ML-r²SCAN+rVV10 predicts that CuNi2Cl in bilayer form (remark: this method failed a lab check) has a work of adhesion (Wad) of 0.34 J m⁻².